# Surrogate-model predictions for real and hypothetical materials (not simulated directly)

Calculations on the (11-20) surface plane of NdBO₃ (neodymium borate) in R-3c, No. 167 with ML-r2SCAN meta-GGA (remark: 4f levels left out) yield an ionisation energy of 6.10 eV. Calculations on the (1 1 2) surface plane of Rb₆Si₂O₇ in P2₁/c, No. 14 with ML-r2SCAN meta-GGA yield an ionisation energy of 2.86 eV. Calculations on the (0 0 1) surface plane of CaAlCrO₄ in Pnma, No. 62 with ML-r2SCAN meta-GGA yield an ionisation energy of 4.99 eV. Calculations on the (1 0 0) surface plane of Bi₃TiPaO₉ in P2₁, No. 4 with ML-r2SCAN meta-GGA yield an ionisation energy of 6.45 eV. With ML-r2SCAN meta-GGA, we obtain for the (0 0 1) surface plane of Ca₃GeO in C2/m, No. 12 an ionisation energy of 2.39 eV. Calculations on the (110) surface of YTa3Te2O13 in I-42m with ML-r2SCAN meta-GGA yield an ionisation energy of 7.09 eV. Calculations on the (0 1 0) surface plane of SrSc₂SiO₆ in P-1, No. 2 with ML-r2SCAN meta-GGA yield an ionisation energy of 5.77 eV. Calculations on the (21-30) surface plane of LaErO₃ in P3m1, No. 156 with ML-r2SCAN meta-GGA (remark: 4f levels left out) yield an ionisation energy of 4.78 eV.